Surrogate-model predictions

## TiSi2, W_Si bound to a nearest-neighbour Si vacancy, C54
estimated r2SCAN results
migration barrier: 2.01 eV